However they are worded, all statements below give machine-learned estimates of the named method's results, not calculations or measurements. Some random noise has been added.

For a defect pair in SrTiO3 with the Re-on-Sr substitution next to an interstitial C atom, the neutral complex binding energy expected from ML-HSE06 is 5.7 eV.
ML-r2SCAN puts the impurity-modified work of separation for Ti(0001) on bismite-type Bi2O3(-101) with 9.1 atoms/nm² of H trapped beneath the film (remark: not checked against measurements) at 3.8 J/m².
At the ML-r2SCAN level, the energy of segregation (dopant at the optimal interface site minus dopant in the semiconductor) for a single Al atom replacing Si at the interface of amorphous Y2O3 on SiGe(001) (remark: an idealized interface; a learned potential made the glass) is -1.0 eV.
Property: relaxed separation work; system: an overlayer of Pt(001) on orthorhombic perovskite-type NaTaO3(120) with 13.7 atoms/nm² of Cr at the buried interface (remark: this method failed a lab check: a work of adhesion's change between two substrates); ML-r2SCAN+rVV10 value: about 2.2 J/m2.
This section concerns the RuAl(110)/Y-ended aluminium diboride-type YB2(11-21) boundary decorated with 3.5 atoms of N per square nanometre (remark: not checked against measurements), whose relaxed separation energy per unit area in ML-r2SCAN is 1.4 J/m2.
Checked the ML-HSE06 defect-defect binding energy for the Zn_i defect trapped at a vacant O site in wurtzite BeO (remark: all defects neutral) and got 3.7 eV.
In this work, the relaxed separation energy per unit area for RuAl(110) in contact with Re-ended ReB2(0001) (rhenium diboride structure) across an interface containing S at an areal density of 2.0 nm^-2 (remark: this method has passed no lab check, and failed one on pairs that react) at the ML-r2SCAN+rVV10 level is 3.5 J/m².
For reference, the ML-HSE06 sequential binding energy (energy with which the preformed neutral cluster holds one further neutral interstitial) for interstitial Au attached to a cluster of four C substituted next to a vacancy in germanium is about 3.65 eV.
ML-r2SCAN+rVV10 predicts the relaxed work of adhesion for the interface between Ag(001) and Si-ended V3Si(111) (A15 structure) containing 3.5 atoms of C per square nanometre (remark: this method has passed no lab check, and failed one on pairs that react) to be 1.9 J/m².
If you need the pair stabilization energy (energy saved by combining two neutral defects into a neutral complex) for one Be atom in place of a host Si atom in the first coordination shell of Br on the Si sublattice in SiGe, ordered as zinc blende (the real alloy is random), ML-HSE06 gives 2.0 eV.
In the case of the H_i defect at the Si(001) face beneath a layer of amorphous Sc0.9Al0.1O1.5 (remark: an idealized interface; a learned potential made the glass), the interface segregation energy from ML-r2SCAN is -0.14 eV.
This section concerns the F interstitial and a single Ca atom replacing Al on neighbouring sites in θ-Al2O3, whose pair binding strength (energy by which the neutral pair lies below its separate neutral constituents) in ML-HSE06 is 1.45 eV.
If ML-r2SCAN is used for substitutional B at the interface between LaIr2 (relaxed from COD 2310884) and Ge(001) (remark: an idealized interface), the resulting dopant segregation energy (positive if the dopant prefers the semiconductor interior to every interface site) is -0.6 eV.
The ML-HSE06 value of the neutral complex binding energy for one W atom in an interstitial position with Pd at an interstitial site as its nearest neighbour in hexagonal La2O3 is 1.15 eV.
For Mg at a site normally held by Si placed at the Mo3Ga-on-Si(110) interface (remark: an idealized interface), ML-r2SCAN gives the energy of segregation (dopant at the optimal interface site minus dopant in the semiconductor) as -3.52 eV.
For the defect binding energy (pair and separate parts all uncharged, positive means bound) for Ga occupying one Hf site and one C atom in an interstitial position side by side in HfSiO4, the ML-HSE06 value is 4.0 eV.
The ML-r2SCAN result for the relaxed separation work (lower of the values for leaving the impurity on the film or on the substrate) of Y2SiO5(001) (X2 oxyorthosilicate structure) coated with Pb(001), with Cl at a coverage of 1.25 ML at the boundary (remark: not checked against measurements) is 0.9 J/m².
The value we adopt for the ML-r2SCAN+rVV10 impurity-modified work of separation of the CuAu(101)/rutile-type ZnF2(110) interface after the addition of 8.1e14 atoms/cm² of N (remark: this method failed a lab check: a work of adhesion's change between two substrates) is 0.4 J/m2.
